ML estimates for known or invented materials:

[ML-r²SCAN+U] Br2 Co2 O4 Sr3 [I4/mmm]: highest phonon frequency ω_max = 581 cm⁻¹
[ML-r²SCAN] B1 Ba2 Ga3 O8 [R32]: highest phonon frequency ω_max = 1063 cm⁻¹
[ML-r²SCAN] cesium yttrium zinc oxide CsYZnO₃ [C2/m]: highest phonon frequency ω_max = 634 cm⁻¹
[ML-r²SCAN] Ba3MoO6 [R-3]: highest phonon frequency ω_max = 721 cm⁻¹
[ML-r²SCAN] gallium magnesium hafnium oxide Ga₂MgHfO₆ [R3]: highest phonon frequency ω_max = 738 cm⁻¹
[ML-r²SCAN] ScPt5 [Cmmm]: highest phonon frequency ω_max = 253 cm⁻¹
[ML-r²SCAN] Y3MgInS7 [P63]: highest phonon frequency ω_max = 393 cm⁻¹
[ML-r²SCAN] shimazakiite-4O (calcium pyroborate): highest phonon frequency ω_max = 1519 cm⁻¹
[ML-r²SCAN+rVV10] potassium cobalt nickel selenide K₈Co₃NiSe₈ [P6₃mc]: highest phonon frequency ω_max = 257 cm⁻¹
[ML-r²SCAN] barium silver tantalum oxide BaAg₂Ta₂O₇ [Immm]: highest phonon frequency ω_max = 878 cm⁻¹
[ML-r²SCAN+U] beryllium nickel tin oxide Be₂NiSnO₄ [P2/m]: highest phonon frequency ω_max = 921 cm⁻¹
[ML-r²SCAN+rVV10] SnAc2Te4 [R-3m]: highest phonon frequency ω_max = 146 cm⁻¹
[ML-r²SCAN] gadolinium scandium oxide Gd₇ScO₁₂ [I2₁2₁2₁]: highest phonon frequency ω_max = 603 cm⁻¹
[ML-r²SCAN+rVV10] erniggliite (Tl₂SnAs₂S₆): highest phonon frequency ω_max = 408 cm⁻¹
[ML-r²SCAN] N2 O3 Pt3 [Cm]: highest phonon frequency ω_max = 958 cm⁻¹
[ML-r²SCAN+rVV10] alpha-gadolinium sesquisulfide: highest phonon frequency ω_max = 341 cm⁻¹
[ML-r²SCAN] As4 Ga4 Hg1 O1 [R3m]: highest phonon frequency ω_max = 525 cm⁻¹
[ML-r²SCAN] Cl4 Cr8 I15 Re9 [P1̄]: highest phonon frequency ω_max = 352 cm⁻¹
[ML-r²SCAN] K3Na2Ga4P6 [P21/c]: highest phonon frequency ω_max = 383 cm⁻¹
[ML-r²SCAN] Na6Y2(CO3)4(SO4) [Fd-3]: highest phonon frequency ω_max = 1541 cm⁻¹
[ML-r²SCAN+rVV10] Be1 Cd1 Se1 Te1 [R3m]: highest phonon frequency ω_max = 498 cm⁻¹
[ML-r²SCAN] sodium dysprosium selenide NaDySe₂ [R3̄m]: highest phonon frequency ω_max = 222 cm⁻¹
[ML-r²SCAN] Cl2 Mn2 P1 [P2₁/c]: highest phonon frequency ω_max = 408 cm⁻¹
[ML-r²SCAN] Ra4Ca3Zn2O9 [Immm]: highest phonon frequency ω_max = 620 cm⁻¹